Surrogate-model predictions

formula, symmetry, system, method, remark, transition level above valence band (+1/0) [eV]
monoclinic HfO2, "P21/c, monoclinic", sodium-beryllium pair (Na_Hf–Be_Hf), estimated HSE, shallow levels aren't counted, 0.66